Estimates, from a fitted model

For each compound: ML-estimated bulk modulus [GPa]; ML-estimated Hill shear modulus [GPa]; ML-estimated Debye temperature [K]; ML-estimated formation enthalpy [eV/atom]
Rb₂MgSn, 14.5 6.9 149 -0.29
TaC₀.₉₈₀₁Ge₀.₀₀₉₉, 344 216 588 -0.74
Ni₃O₈Sb₂, 187 84 518 -1.49
SmZr₂Be₂₄, 123 122 834 -0.22
Ga₀.₉₉Fe₀.₀₁HO₂, 127 75 610 -1.81
BaNiSn, 43.9 19.7 194 -0.50
Mo₃Sb₃.₆₃Te₃.₃₇, 93 58 274 -0.23
Er₂BaAl₂O₇, 163 95 510 -3.66
Ca₄LaMg₃Te₁₂, 37.2 19.5 204 -1.22
Hf4ErOs3, 178 68 253 -0.53
Ca(FeAs₃)₄, 120 78 403 -0.33
KS₃, 14.7 8.5 218 -0.63
KCaMg2PF12, 50.0 27.0 425 -3.58
RbGaAs₂O₇, 62 35.2 376 -1.78
Cd2H4C4Se3N6O4, 15.8 8.6 211 -0.26
Sr₄Ti₂Cr₂O₁₁, 158 104 550 -3.15